These calculated values have been blurred a little, so none is exact

| Compound | Space group | Case | Theory | Remark | Result |
|---|---|---|---|---|---|
| zinc-blende GaP | - | Te atom occupying a P site | approximate HSE06 | the host may rearrange around Te_P(-1); at or just beyond a band edge in HSE06 | ε(+1/-1) referenced to the valence band edge 2.75 eV |
| wurtzite AlN | - | manganese at an aluminum site | approximate HSE06 | - | position of the 0/-1 level above the VBM 2.9 eV |
| diamond | - | first-neighbour pair formed by Mg substituting for C and one P atom in place of a host C atom | approximate HSE06 | - | transition level above valence band (+1/0) 1.98 eV |
| crystalline InGaZnO4, with Ga and Zn ordered in rows | - | Zn on Ga's site next to a vacancy of O | approximate HSE06 | - | ε(+1/-1) − E_V 2.95 eV |
| wurtzite GaN | - | Al on Ga's site next to a vacancy of N | approximate HSE06 | - | +1/0 level relative to the VBM 3.61 eV |
| HfZrO4 | Pc | N_O-Sc_Hf pair, an ordered alloy | approximate HSE06 | - | transition level for +2/+1 relative to the VBM 2.22 eV |
| cubic CaF2 | - | Na on Ca's site next to interstitial F | approximate HSE06 | - | transition level above valence band (-1/-2) 2.34 eV |
| monoclinic ZrO2 | - | Sc in place of one Zr atom | approximate HSE06 | - | transition level above valence band (0/-1) 0.86 eV |